Predictions of a model fitted to DFT.

formula; symmetry; case; functional; remark; result
BaFe2O6; #162; oxygen vacancy (VO); ML-DD-RSH-CAM; further charges may be stable; (+1/0) charge transition level above the VBM 2.3 eV
InMgRhY6; #123; -; ML-r²SCAN; -; plasma energy 2.2 eV